Machine-learning estimates, not calculations

orthorhombic Na3AgO2(001) covered by tetragonal Sr3Ti2O7(001) | surrogate r2SCAN+rVV10 | work of separation W_sep: 0.98 J m-2
cubic Mg2Sn(111) covered by hexagonal PdTe(0001) | surrogate r2SCAN+rVV10 (remark: this method failed a lab check: work of separation) | work of separation W_sep: 2.11 J m-2
cubic CaS(100) covered by hexagonal TaSi2(0001) | surrogate r2SCAN+rVV10 (remark: this method failed a lab check: work of separation) | work of separation W_sep: 1.24 J m-2
rhombohedral NaLuS2(0001) covered by tetragonal FePd(101) | surrogate r2SCAN+rVV10 (remark: this method failed a lab check: work of separation) | work of separation W_sep: 0.62 J m-2
P6/mmm LaGa2(10-11) on P6222 TaGe2(10-10) | surrogate r2SCAN+rVV10 | work of separation W_sep: 2.31 J m-2
rock-salt PaN(111) covered by cubic Ti2C(100) | surrogate r2SCAN+rVV10 | work of separation W_sep: 3.25 J m-2
Bi(0001) on Ta2O5(111) (B-type pentoxide structure) | surrogate r2SCAN+rVV10 (remark: this method failed a lab check: a work of adhesion's change between two substrates) | work of separation W_sep: 0.32 J m-2
fcc Pb(111) covered by A15 Cr3Si(110) | surrogate r2SCAN+rVV10 | work of separation W_sep: 2.82 J m-2